Estimated by a model fitted to DFT

A complex of a zinc atom occupying a gallium lattice site and a nickel interstitial in β-Ga<sub>2</sub>O<sub>3</sub> in C2/m was studied in ML-estimated DFT-HSE06, where its pairing energy (energy cost of separating the pair) for Fermi level at the host's own trapped hole's level equals 0.14 eV.
Within estimated DFT-HSE06, a complex of a gallium atom occupying a beryllium lattice site and an indium atom occupying a beryllium lattice site in wurtzite BeO is found to have a pairing energy (energy cost of separating the pair) for Ga<sub>Be</sub> (q = +1) + In<sub>Be</sub> (q = +1) → (Ga<sub>Be</sub>–In<sub>Be</sub>) (q = +2) of -0.84 eV.
Sb on Ge's site next to W on Ge's site in diamond-cubic Ge in Fd-3m was studied in ML-estimated DFT-HSE06, where its pairing energy (energy cost of separating the pair) for Fermi level at the valence band maximum equals -0.54 eV.
Within estimated DFT-HSE06, a complex of an aluminum atom occupying a hafnium lattice site and a scandium atom occupying a zirconium lattice site in ordered Hf<sub>0.5</sub>Zr<sub>0.5</sub>O<sub>2</sub> in Pc (an ordered alloy) is found to have a pairing energy (energy cost of separating the pair) for Al<sub>Hf</sub> (q = -1) + Sc<sub>Zr</sub> (q = -1) → (Al<sub>Hf</sub>–Sc<sub>Zr</sub>) (q = -2) of -0.07 eV.
Within ML-DFT-HSE06, a complex of a sulfur atom occupying a nitrogen lattice site and a vanadium interstitial in wurtzite GaN is found to have a pairing energy (energy cost of separating the pair) for S<sub>N</sub> (q = +1) + vanadium<sub>i</sub> (q = 0) → (S<sub>N</sub>–vanadium<sub>i</sub>) (q = +1) of 0.13 eV.
A complex of an arsenic atom occupying a germanium lattice site and a gallium atom occupying a germanium lattice site in rutile GeO<sub>2</sub> was studied in surrogate DFT-HSE06, where its pairing energy (energy cost of separating the pair) for As<sub>Ge</sub> (q = +1) + Ga<sub>Ge</sub> (q = -1) → (As<sub>Ge</sub>–Ga<sub>Ge</sub>) (q = 0) equals 0.46 eV.
A complex of a sulfur atom occupying an oxygen lattice site and the tin self-interstitial in rutile SnO<sub>2</sub> in P4<sub>2</sub>/mnm was studied in ML-estimated DFT-HSE06, where its pairing energy (energy cost of separating the pair) for Fermi level at the valence band maximum equals -4.07 eV.
Within ML-DFT-HSE06, a complex of a carbon atom occupying a nitrogen lattice site and a zinc atom occupying a silicon lattice site in beta-Si<sub>3</sub>N<sub>4</sub> is found to have a pairing energy (energy cost of separating the pair) for C<sub>N</sub> (q = 0) + Zn<sub>Si</sub> (q = -2) → (C<sub>N</sub>–Zn<sub>Si</sub>) (q = -2) of 0.09 eV.
A complex of a nitrogen atom occupying an oxygen lattice site and a rhenium atom occupying a silicon lattice site in α-quartz SiO<sub>2</sub> was studied in ML-DFT-HSE06, where its pairing energy (energy cost of separating the pair) for neutral defects equals 3.04 eV.
A complex of a molybdenum atom occupying a hafnium lattice site and a niobium atom occupying a hafnium lattice site in monoclinic HfO<sub>2</sub> was studied in ML-estimated DFT-HSE06, where its pairing energy (energy cost of separating the pair) for Mo<sub>Hf</sub> (q = +2) + Nb<sub>Hf</sub> (q = +1) → (Mo<sub>Hf</sub>–Nb<sub>Hf</sub>) (q = +3) equals -0.29 eV.
S on O's site next to interstitial F in wurtzite ZnO in P63mc was studied in surrogate DFT-HSE06, where its pairing energy (energy cost of separating the pair) for neutral defects equals 0.41 eV.
A complex of a phosphorus atom occupying an oxygen lattice site and a nitrogen interstitial in ceria (CeO<sub>2</sub>) in Fm-3m was studied in estimated DFT-HSE06, where its pairing energy (energy cost of separating the pair) for neutral defects equals 1.44 eV.
A complex of a substitutional gold dopant and a substitutional palladium dopant in diamond cubic Si was studied in ML-estimated DFT-HSE06, where its pairing energy (energy cost of separating the pair) for Au<sub>Si</sub> (q = 0) + Pd<sub>Si</sub> (q = 0) → (Au<sub>Si</sub>–Pd<sub>Si</sub>) (q = 0) equals 1.51 eV.
Within estimated DFT-HSE06, a complex of an iodine atom occupying an oxygen lattice site and a sulfur atom occupying an oxygen lattice site in bixbyite In<sub>2</sub>O<sub>3</sub> is found to have a pairing energy (energy cost of separating the pair) for I<sub>O</sub> (q = +1) + S<sub>O</sub> (q = +4) → (I<sub>O</sub>–S<sub>O</sub>) (q = +5) of -0.71 eV.
Within ML-DFT-HSE06, a complex of a fluorine atom occupying an oxygen lattice site and a magnesium atom occupying a titanium lattice site in rutile (TiO<sub>2</sub>) is found to have a pairing energy (energy cost of separating the pair) for Fermi level at the host's own trapped hole's level of 0.36 eV.
Within ML-predicted DFT-HSE06, a complex of a scandium atom occupying a hafnium lattice site and a manganese interstitial in hafnon (HfSiO<sub>4</sub>) is found to have a pairing energy (energy cost of separating the pair) for Sc<sub>Hf</sub> (q = -1) + Mn<sub>i</sub> (q = 0) → (Sc<sub>Hf</sub>–Mn<sub>i</sub>) (q = -1) of 0.28 eV.
Al on C's site next to Sn on C's site in 4H-SiC in P63mc was studied in ML-predicted DFT-HSE06, where its pairing energy (energy cost of separating the pair) for Al<sub>C</sub> (q = 0) + Sn<sub>C</sub> (q = 0) → (Al<sub>C</sub>–Sn<sub>C</sub>) (q = 0) equals 0.56 eV.
Within ML-predicted DFT-HSE06, a complex of a carbon atom occupying a nitrogen lattice site and a manganese atom occupying an aluminum lattice site in wurtzite AlN in P6<sub>3</sub>mc is found to have a pairing energy (energy cost of separating the pair) for C<sub>N</sub> (q = -1) + Mn<sub>Al</sub> (q = -1) → (C<sub>N</sub>–Mn<sub>Al</sub>) (q = -2) of -0.81 eV.
Within surrogate DFT-HSE06, a complex of a boron atom occupying an aluminum lattice site and an iron atom occupying an aluminum lattice site in sapphire (Al<sub>2</sub>O<sub>3</sub>) is found to have a pairing energy (energy cost of separating the pair) for B<sub>Al</sub> (q = 0) + Fe<sub>Al</sub> (q = -2) → (B<sub>Al</sub>–Fe<sub>Al</sub>) (q = -2) of 0.7 eV.
Re on Zn's site next to interstitial K in InGaZnO4 in P2/m (an ordered alloy) was studied in ML-DFT-HSE06, where its pairing energy (energy cost of separating the pair) for Re<sub>Zn</sub> (q = +3) + K<sub>i</sub> (q = +1) → (Re<sub>Zn</sub>–K<sub>i</sub>) (q = +4) equals -1.05 eV.
Within ML-DFT-HSE06, a complex of a carbon atom occupying a boron lattice site and a chromium interstitial in zinc-blende BN is found to have a pairing energy (energy cost of separating the pair) for neutral defects of 2.84 eV.
Within surrogate DFT-HSE06, a complex of a molybdenum atom occupying a gallium lattice site and a lithium interstitial in cubic GaAs is found to have a pairing energy (energy cost of separating the pair) for Mo<sub>Ga</sub> (q = 0) + Li<sub>i</sub> (q = +1) → (Mo<sub>Ga</sub>–Li<sub>i</sub>) (q = +1) of 0.17 eV.
Within ML-estimated DFT-HSE06, C on O's site next to In on Zr's site in ZrSiO4 in I41/amd is found to have a pairing energy (energy cost of separating the pair) for C<sub>O</sub> (q = -2) + In<sub>Zr</sub> (q = -1) → (C<sub>O</sub>–In<sub>Zr</sub>) (q = -3) of -0.5 eV.
A complex of a phosphorus atom occupying an arsenic lattice site and a nickel interstitial in cubic BAs in F-43m was studied in ML-predicted DFT-HSE06, where its pairing energy (energy cost of separating the pair) for P<sub>As</sub> (q = 0) + Ni<sub>i</sub> (q = 0) → (P<sub>As</sub>–Ni<sub>i</sub>) (q = 0) equals 0.12 eV.
Within ML-DFT-HSE06, a complex of a gallium atom occupying a phosphorus lattice site and a lithium atom occupying an indium lattice site in cubic InP in F-43m is found to have a pairing energy (energy cost of separating the pair) for Fermi level at the conduction band minimum of -0.32 eV.
Within estimated DFT-HSE06, a complex of a substitutional lutetium dopant and a substitutional nitrogen dopant in C in Fd-3m is found to have a pairing energy (energy cost of separating the pair) for Fermi level at the valence band maximum of 1.55 eV.
A complex of a selenium atom occupying an antimony lattice site and a hydrogen interstitial in zinc-blende GaSb was studied in ML-DFT-HSE06, where its pairing energy (energy cost of separating the pair) for Se<sub>Sb</sub> (q = +1) + H<sub>i</sub> (q = -1) → (Se<sub>Sb</sub>–H<sub>i</sub>) (q = 0) equals 0.87 eV.
Within ML-predicted DFT-HSE06, a complex of a magnesium atom occupying a molybdenum lattice site and a sodium interstitial in 2H-MoS<sub>2</sub> is found to have a pairing energy (energy cost of separating the pair) for Mg<sub>Mo</sub> (q = -2) + Na<sub>i</sub> (q = +1) → (Mg<sub>Mo</sub>–Na<sub>i</sub>) (q = -1) of 1 eV.
Within ML-predicted DFT-HSE06, a complex of a beryllium atom occupying a gallium lattice site and a zirconium atom occupying a gallium lattice site in zinc-blende GaP in F-43m is found to have a pairing energy (energy cost of separating the pair) for Fermi level at the valence band maximum of 0.44 eV.
Within ML-DFT-HSE06, a complex of a cadmium atom occupying a gallium lattice site and a silicon atom occupying a gallium lattice site in CuAu-I ordered In<sub>0.5</sub>Ga<sub>0.5</sub>As in P-4m2 (an ordered alloy) is found to have a pairing energy (energy cost of separating the pair) for Fermi level in the middle of the gap of 0.31 eV.
Within ML-predicted DFT-HSE06, a complex of a germanium atom occupying an aluminum lattice site and a molybdenum atom occupying a lanthanum lattice site in rhombohedral AlLaO<sub>3</sub> in R-3c is found to have a pairing energy (energy cost of separating the pair) for Fermi level in the middle of the gap of -0.03 eV.